Machine-learning estimates, not calculations

cubic MgCu2(111) on a cubic BaF2(111) substrate by ML-predicted r2SCAN+rVV10 (remark: this method failed a lab check: work of separation) -> work of separation 0.74 J/m²
Pnma TiB(101) on Immm Li2PdO2(001) by ML-predicted r2SCAN+rVV10 (remark: this method failed a lab check: work of separation) -> work of separation 3.39 J/m²
TiSi2(021) (Cmcm) on a cubic Rh(110) substrate by ML-predicted r2SCAN+rVV10 -> work of separation 5.38 J/m²
Pm-3m NiAl(110) on R3m InSe(0001) by ML-predicted r2SCAN+rVV10 (remark: this method failed a lab check: work of separation) -> work of separation 0.35 J/m²
orthorhombic Cr3C(011) on a cubic LaRu2(110) substrate by ML-predicted r2SCAN+rVV10 -> work of separation 4.95 J/m²
F-43m TmNiSb(110) on Fd-3m Si(110) by ML-predicted r2SCAN+rVV10 -> work of separation 2.27 J/m²
orthorhombic K2PtS2(011) on a hexagonal AgCoO2(10-10) substrate by ML-predicted r2SCAN+rVV10 -> work of separation 0.53 J/m²
tetragonal YPO4(110) on an orthorhombic AlGaN2(010) [wurtzite (10-10)] substrate by ML-predicted r2SCAN+rVV10 -> work of separation 1.01 J/m²
cubic ZrRh3(111) on a cubic Pt(111) substrate by ML-predicted r2SCAN+rVV10 -> work of separation 5.08 J/m²
hexagonal La(0001) on a cubic MgPd(110) substrate by ML-predicted r2SCAN+rVV10 -> work of separation 2.19 J/m²
cubic ZrB12(110) on a cubic Al(111) substrate by ML-predicted r2SCAN+rVV10 -> work of separation 2.57 J/m²
P2/c MgWO4(010) on Pnma BaCl2(100) by ML-predicted r2SCAN+rVV10 -> work of separation 0.55 J/m²